Machine-learning estimates, not calculations

At the ML-estimated HSE level, a nearest-neighbor Oᵢ–F_Si pair in 4H-silicon carbide (P6₃mc, #186) (remark: shallow levels aren't counted) shows a trap depth E_c − E_t (0/1−) of 0.89 eV.